# Neural-network predictions

With ML-r2SCAN meta-GGA, we obtain for the (Ca_Y + Y_Ca) defect complex in CaY (Cmcm) (charge: 0) an E_f (close antisite pair) of 0.2 eV.